Estimated by a model fitted to DFT

| Crystal | Symmetry | Case | Theory | Result |
|---|---|---|---|---|
| monoclinic hafnium dioxide | P2₁/c | complex of a Mn substitutional on Hf and an In substitutional on Hf | estimated HSE06 | association energy for In_Hf′ + Mn_Hf× → (In_Hf–Mn_Hf)′ (positive means attraction) 0.12 eV |
| 4H-carborundum | - | complex of a Mg substitutional on Si and an As substitutional on Si | ML-estimated HSE06 | association energy for As_Si• + Mg_Si× → (As_Si–Mg_Si)• (positive means attraction) 0.17 eV |